Estimated by a model fitted to DFT

ML-predicted r2SCAN+rVV10 run on P63/mmc Hf(0001) on Pmmn TaNi3(001) finished: work per unit area to separate the interface into two free surfaces = 4.83 J/m²
ML-predicted r2SCAN+rVV10 run on P41212 Ti5Si4(001) on R-3m Pt3Te4(0001) finished: work per unit area to separate the interface into two free surfaces = 1.8 J/m²
ML-predicted r2SCAN+rVV10 run on cubic CoSi(110) on a bcc Cr(100) substrate finished: work per unit area to separate the interface into two free surfaces = 3.73 J/m²
ML-predicted r2SCAN+rVV10 run on β-Mo2N(001) on a cubic ScAl3(110) substrate finished: work per unit area to separate the interface into two free surfaces = 3.19 J/m²
ML-predicted r2SCAN+rVV10 run on cubic Laves phase PrPt2(110) on an antifluorite Na2O(110) substrate (remark: this method failed a lab check: work of separation) finished: work per unit area to separate the interface into two free surfaces = 1.87 J/m²
ML-predicted r2SCAN+rVV10 run on fcc Au(110) on a cubic ZrN(100) substrate finished: work per unit area to separate the interface into two free surfaces = 2.18 J/m²
ML-predicted r2SCAN+rVV10 run on Pm-3n Nb3Ge(110) on I-42d ZnSnSb2(110) (remark: this method failed a lab check: work of separation) finished: work per unit area to separate the interface into two free surfaces = 2.91 J/m²
ML-predicted r2SCAN+rVV10 run on tetragonal Cu2ZnGeSe4(001) on an orthorhombic LaScO3(001) substrate finished: work per unit area to separate the interface into two free surfaces = 0.78 J/m²
ML-predicted r2SCAN+rVV10 run on TiSi2(021) (Cmcm) on a cubic GaAs(110) substrate (remark: this method failed a lab check: work of separation) finished: work per unit area to separate the interface into two free surfaces = 1.2 J/m²
ML-predicted r2SCAN+rVV10 run on orthorhombic CaNb2O4(100) on a cubic CdSe(100) substrate finished: work per unit area to separate the interface into two free surfaces = 0.88 J/m²
ML-predicted r2SCAN+rVV10 run on TaN(10-10) (P-6m2) on a rhombohedral PdCoO2(01-15) substrate finished: work per unit area to separate the interface into two free surfaces = 1.88 J/m²
ML-predicted r2SCAN+rVV10 run on fcc Ni(111) on a cubic InAs(100) substrate (remark: this method failed a lab check: work of separation) finished: work per unit area to separate the interface into two free surfaces = 2.21 J/m²
ML-predicted r2SCAN+rVV10 run on orthorhombic InS(010) on a cubic CdTe(110) substrate finished: work per unit area to separate the interface into two free surfaces = 0.49 J/m²
ML-predicted r2SCAN+rVV10 run on cubic HfN(100) on an orthorhombic Mo2C(010) substrate finished: work per unit area to separate the interface into two free surfaces = 3.43 J/m²
ML-predicted r2SCAN+rVV10 run on Fm-3m Pd(110) on Fm-3m Rb2Se(110) (remark: this method failed a lab check: work of separation) finished: work per unit area to separate the interface into two free surfaces = 1.27 J/m²
ML-predicted r2SCAN+rVV10 run on Fd-3m LaMg2(100) on P-4m2 CdZnTe2(001) [zincblende (100)] (remark: this method failed a lab check: work of separation) finished: work per unit area to separate the interface into two free surfaces = 1.81 J/m²
ML-predicted r2SCAN+rVV10 run on orthorhombic ScGe2(010) on a B2 TbMg(110) substrate finished: work per unit area to separate the interface into two free surfaces = 2.27 J/m²
ML-predicted r2SCAN+rVV10 run on cubic Ca(100) on a hexagonal Ru(10-10) substrate finished: work per unit area to separate the interface into two free surfaces = 2.63 J/m²
ML-predicted r2SCAN+rVV10 run on TiSi2(010) (Fddd) on a hexagonal Ho(0001) substrate finished: work per unit area to separate the interface into two free surfaces = 3.11 J/m²
ML-predicted r2SCAN+rVV10 run on hexagonal Nb2AlC(0001) on a cubic LaTe(100) substrate finished: work per unit area to separate the interface into two free surfaces = 2.11 J/m²
ML-predicted r2SCAN+rVV10 run on hexagonal BaAgSb(0001) on a rhombohedral MgPdF6(0001) substrate finished: work per unit area to separate the interface into two free surfaces = 2.58 J/m²
ML-predicted r2SCAN+rVV10 run on fcc Ag(110) on a hexagonal Co(10-10) substrate finished: work per unit area to separate the interface into two free surfaces = 2.93 J/m²
ML-predicted r2SCAN+rVV10 run on Fm-3m Ir(110) on P-43m Cu3TaS4(110) (remark: this method failed a lab check: work of separation) finished: work per unit area to separate the interface into two free surfaces = 2.31 J/m²
ML-predicted r2SCAN+rVV10 run on Zr(0001)/PtCoO2(11−20) (remark: this method has passed no lab check, and failed one on pairs that react) finished: reversible work per unit area to separate the interface into two free surfaces = 5.01 J/m²